crystal, space group, functional, smallest principal Drude plasma energy ħω_p [eV]
tetragonal Ti5Sc6YN6, I4/mmm, ML-r2SCAN, 1.56